Estimates, from a fitted model

# ML-estimated band gap [eV]; ML-estimated average volume per atom [Å^3]; ML-estimated Debye temperature [K]
MgV15PSe2O28 = 0.56 11.0 545
Si0.8Ge0.2Ru = 0.26 13.1 461
Cs2SnCl5.15Br0.85 = 4.14 32 130
LiLuS2 = 3.70 19.8 305
Rb3Ta0.8Nb1.2AsS11 = 2.00 26 196
Ba3La2B6O15 = 5.74 13.3 357
BaSnGe0.06Si1.94O6 (Cmcm, no. 63) = 4.19 15.1 355
Gd1.8Tm0.2Sn2O7 = 4.92 12.9 490
Zn3Bi2Te2Se4 = 0.78 27 188
Be0.9Al0.1P2O6 = 8.36 12.0 580
PrTmS3 = 2.24 23 281
Cu0.5SiSn1.75S4 = 1.73 23 240
KCu(BO2)3 = 2.98 11.7 425
GaSiAgO4 = 4.04 13.7 332
Ca2DyBi2 = 0.35 31 193
Sn0.96Si0.04Se = 0.89 27 187
F-43m Zn0.5Hg0.5Te = 0.65 31 168
Fe2Si0.96Ge0.04O4 = 3.28 10.9 508
Lu2Ca0.01Ni0.99MnO6 = 1.62 10.6 419
OsCl4 = 1.52 25 147
Mg2Si3Se3 = 1.88 22 311
KPrSi0.94Ge0.06S4 = 3.50 25 239
MnTe0.25Se0.75 = 2.62 25 193
NaSnS2 = 1.29 22 266
Dy0.1La1.9NiMnO6 = 1.42 11.7 412
In25FeO39 = 3.15 12.8 421
Lu0.26Nd0.74VO4 = 3.55 14.0 396
Sr2Y0.6Ga0.4NbO6 (P2_1/c, no. 14) = 3.89 13.3 473
R-3m CsCe0.2As0.8S2 = 2.02 32 166
Hg2C2I4O3 = 2.60 28 110
Hg2.7Cd0.3Te2Cl2 (I2_13, no. 199) = 2.47 29 119
Gd2CoBiO6 = 1.97 13.2 345